# Approximate values from a learned model for materials that may not exist

(010) Sc5AsS4 surface [Immm] | ML-r²SCAN | work function 2.86 eV
(0001) TiB2C surface [R-3m] | ML-PBEsol | work function 5.81 eV
(021) NbNi3 surface [Pmmn] | ML-PBEsol | work function 4.75 eV
(110) Sc2Mo3Al surface [C2] | ML-r²SCAN | work function 3.46 eV